Approximate values: calculated results with some random noise added.

The approximate r2SCAN+rVV10 with HSE06 band edges functional places the barrier height for electrons going from the substrate to the film for cubic CsPbBr3(100) deposited on AlGaAs2(100) [zincblende (110)] at about -1.53 eV.
The short answer is that the approximate r2SCAN upper bound for the barrier height of long-range 3-D migration for Zn_i migration in orthorhombic YF3 (neutral) is about 1.2 eV.
In the approximate r2SCAN description of Pd_i migration in rhombohedral YOF (neutral), the upper bound for the barrier height of long-range 3-D migration is about 1.78 eV.
For the (1−/0) defect level above the top of the valence band of a defect pair of arsenic-site carbon and an arsenic vacancy defect in cubic BAs (F-43m) (remark: C_As–v_As(0) can rearrange into a lower defect; C_As–v_As(-1) can rearrange into a lower defect), approximate r2SCAN yields about 0.7 eV.
Using approximate HSE06, we find that the E_b ((N_O-Vac_O)^••• formed from N_O^• + Vac_O^••, isolated defects minus complex) for a defect pair of oxygen-site nitrogen and an oxygen vacancy defect in hafnon (HfSiO4) is about 0.01 eV.
Density functional theory with approximate HSE06 puts the dopant energy at the interface relative to that in bulk Si0.75Ge0.25 for the Si/Si0.75Ge0.25(001) heterostructure with C replacing an interfacial Ge or Si atom (impurity sheet density 1.66×10¹⁴ cm⁻²) (remark: the alloy is an ordered stand-in) at -0.04 eV.
The value we adopt for the approximate r2SCAN dopant energy at the interface relative to that in bulk Si0.75Ge0.25 of an interstitial Cu atom at the Si0.75Ge0.25-on-Si(001) interface (impurity sheet density 0.84×10¹⁴ cm⁻²) (remark: the alloy is an ordered stand-in) is 0.00 eV.
Estimated highest solute-jump saddle-point energy E_sp for Se migration by the vacancy mechanism in SiC (P63mc, 4H, on Si's site, paired with a vacancy of Si, charge +1, unpaired electrons: 1) (approximate HSE06): about 6.34 eV.
Q: What is the approximate r2SCAN Q (diffusion) for vacancy-mediated nickel diffusion on the molybdenum sublattice in bcc Mo? A: about 3.9 eV.
Approximate r2SCAN (VASP, relaxed) predicts the change in n-type Schottky barrier height for C substituting for Si in atomic plane 4 of the interface between amorphous Ti0.62(Si,Ge)0.38 and Si0.5Ge0.5 (site 1, coordinated by 2 Ge and 2 Si, sample 3) to be about -0.1 eV.
Method: approximate r2SCAN; property: energy barrier for migration along [0 1 0]; structure: Ti_i migration in orthorhombic YF3 (+2 charge state, unpaired electrons: 2); value: 1.49 eV.
Property: 3D migration barrier; system: Si migration by the interstitial mechanism in Y3Al5O12 (Ia-3d, garnet, charge +4); approximate HSE06 value: 1.88 eV.
What does approximate HSE06 give for the ΔE_m for migration in the (0 0 1) plane of Sb migration by the interstitial mechanism in La2O3 (P-3m1, hexagonal, charge -1)? about 0.21 eV.
The entry for interstitial Cu at the In0.5Al0.5As/InP(001) interface (impurity sheet density 1.43×10¹⁴ cm⁻²) records the approximate r2SCAN dopant energy at the interface relative to that in bulk InP as about -0.06 eV.
The predicted metastable (1+/2+) defect level above the top of the valence band for a defect pair of hafnium-site niobium and nitrogen at an interstitial site in monoclinic HfO2 (remark: Nb_Hf–N_i can rearrange into a lower defect), using approximate HSE06, is 2.10 eV.
